Estimates, from a fitted model

For each compound: ML-estimated band gap [eV]; ML-estimated T_m [kelvins]
Rb2Pd0.92Pt0.08C2 2.6, 1077
Fe3Sb2Na16O16 2.2, 1246
Ba5Ga4Te4S7 2.2, 1315
LiDyI4O12 4.3, 849
SmTlAg2S3 1.7, 1133
AlVSe3O 1.3, 1054
K2Ga2SiO6 5.3, 1411
BaAg2SiS4 (I-42m) 2.4, 1266